Estimates, from a fitted model

Columns: ML-estimated static dielectric constant; ML-estimated Debye characteristic temperature [kelvin]; ML-estimated enthalpy of formation [eV/atom]
NaWBrO₄ (Fd3̄m, #227) 7.6 237 -1.82
Ba₄NdB₃O₁₀ 12.3 327 -3.18
Mg₄Sb₂O₉ 9.1 601 -2.50
CsIn0.14W1.86O6 21.5 274 -2.27
RbTcBr₅ 6.9 119 -1.03
Ba₅Nb₂P₂O₁₅ 13.9 339 -3.18
Ca₂Se₃As₂O₂ (C2/m, #12) 32.0 239 -1.54
O₄.₂₂₂I₀.₀₃N₀.₉₇ 3.88 205 0.03
Be5B6C7 12.3 1241 -0.19
S₀.₇₅O₀.₂₅ 5.4 201 -0.39
ErBiO3 32.0 287 -2.56
Cs₂CaO₂ (P2₁/c, #14) 13.3 198 -2.03
Ba₆Mg₃Si₈O₂₅ 8.5 438 -3.34
EuGdO₃ 20.0 374 -3.62
DySbTeSe₂ 53 187 -1.05
CaHg₃B₂CO₉ 11.8 275 -1.78
Co0.25Mg0.75Fe2O4 15.2 580 -2.01
SbO₂F 12.1 399 -1.76
BaN 19.8 191 -0.64
La1.74Sc0.26O3 20.4 391 -3.78
Y2Cr2O7 23.0 573 -2.97
Li2PbSe3 17.2 179 -0.80
Al0.93O0.06S0.94 12.0 381 -1.22
CaNi3Ti4S12 33.1 396 -1.24
NaMgVO₄ 8.0 550 -2.63
Er₂O₂Te 19.5 268 -3.22
SrH₂P₂O₇ 6.6 406 -2.43
RbNa₃C₃SeN₂O₃ 5.9 244 -1.11
Ba1.7758Sr0.0362H2.618Br 10.2 227 -1.21
Pd(ClO₃)₂ 4.54 200 -0.19
Br₈Ce₂Cu₂S₄Sr₃ 9.9 199 -1.95
CdIrO₃ (R3̄, #148) 16.0 331 -1.07